MnNaAs$_5$ [P1, #1], oxygen-on-arsenic substitution (O$_{\mathrm{As}}$), in the growth that favours it most by ML-r²SCAN with HSE06 band edges (remark: further charges may be stable) -> defect formation enthalpy with the Fermi energy at midgap 1.96 eV
CdRb$_2$K$_2$P$_2$ [R$\bar{3}$m, #166] by ML-r²SCAN+rVV10 -> ΔH$_f$ -0.43 eV/atom
Fe$_2$HfSc [Fm$\bar{3}$m, #225] by ML-PBEsol + SOC -> electrical resistivity at 300 K 21.1 μΩ-cm
CsAg7S4 [C2] by ML-DFT-HSE06 -> estimated bandgap 1.31 eV
Ti3Cu4 on 6H-SiC(0001) by ML-r²SCAN with HSE06 band edges (remark: this method failed a lab check) -> barrier height Φ$_{Bn}$ 0.94 eV
Zn2GeSiN4 [I-4], Sb on Si's site by ML-DFT-HSE06 (remark: further charges may be stable) -> E(+/0) - E$_{VBM}$ 3.61 eV
Nb$_3$Ta$_2$O$_{10}$F$_5$ [I$\bar{4}$m2, #119] by ML-DFT-r2SCAN -> hole effective mass m$_p$* 2.57 m_0
InPdSc [P$\bar{6}$2m, #189] by ML-r²SCAN+rVV10 -> shear modulus 34.9 GPa
aluminium monosulfide (AlS) [R$\bar{3}$m, #166], native sulfur interstitial (S$_{\mathrm{i}}$) by an ML model of the study of a defect (r²SCAN, against HSE06's band edges) (remark: further charges may be stable) -> defect formation energy at mid-gap under the most favorable growth conditions 1.62 eV
CsAlBiAu3S5 [P-3m1], (0001) surface by ML-r²SCAN+rVV10 -> ionization potential (IP) 3.45 eV
Bi(0001) on LaAlO3(11−20) (rhombohedral perovskite structure) by ML-r²SCAN+rVV10 with HSE06 band edges -> barrier height Φ$_{Bn}$ 1.85 eV
Rb3PaTe4 [Cmmm], Ca on Rb's site by ML-DFT-HSE06 (remark: further charges may be stable) -> E(+/0) - E$_{VBM}$ 1.29 eV
a-SiO$_2$/(Gd,Nb)O$_x$/a-HfO$_2$ (interlayer with Gd:Nb = 50:50 and 10.9×10¹⁴ cations cm⁻²) by ML-DFT-r2SCAN (remark: a learned potential made the glass; this method failed a lab check; the HfO2 is largely crystalline) -> gate threshold voltage shift -0.208 V
Zn$_4$SrSi$_2$ [Cmmm, #65] by ML-DFT-r2SCAN -> estimated bandgap 0.00 eV
TlBa$_2$P [R$\bar{3}$m, #166] by ML-r²SCAN+rVV10 (remark: without LO-TO splitting) -> highest-frequency Γ mode without LO–TO splitting 213 cm^-1
amorphous Si40Mg35Ti25 oxide by ML-DFT-r2SCAN (remark: a learned potential made the glass) -> formation energy -2.97 eV/atom
TiAl [Cmcm], Al and Ti on each other's sites, charge: 0 by ML-DFT-r2SCAN -> site-exchange energy for two neighboring atoms 1.46 eV
Rh(111) on CaCO3(10−14) (calcite structure) by ML-r²SCAN+rVV10 with HSE06 band edges -> barrier height Φ$_{Bn}$ 3.99 eV
MoCs$_3$O$_4$F [Pnma, #62] by ML-DFT-r2SCAN -> estimated bandgap 4.80 eV
NaOCl [P4/nmm] by ML-PBEsol+U -> total (electronic + ionic) dielectric constant 7.2
sodium (110) deposited on niobium pentoxide (111) by ML-r²SCAN+rVV10 with HSE06 band edges -> barrier height Φ$_{Bn}$ 0.21 eV
Cd$_3$Ca$_5$Sr [P6$_3$/mcm, #193] by ML-DFT-r2SCAN -> shear modulus 11.0 GPa
monolayer MoSi2N4 on Pt(100) by ML-r²SCAN+rVV10 with HSE06 band edges (remark: this method failed a lab check) -> barrier height Φ$_{Bn}$ 1.31 eV
amorphous In$_{15.6}$Zn$_{9.4}$Hf$_{8.6}$Sn$_{5.5}$O$_{60.9}$ by ML-r²SCAN+rVV10 (remark: a learned potential made the glass) -> tensile modulus 115 GPa